Estimated by a model fitted to DFT

{"formula": "monoclinic zirconia", "case": "interstitial F complexed with interstitial vanadium", "xc": "ML-predicted HSE06", "remark": "shallow levels aren't counted", "trap depth E_c − E_t (3+/2+) [eV]": 4.64}
{"formula": "α-quartz SiO2", "case": "Nb on Si's site next to interstitial Cu", "xc": "estimated HSE06", "remark": "shallow levels aren't counted", "ε(0/-1) measured down from the conduction band edge [eV]": 1.3}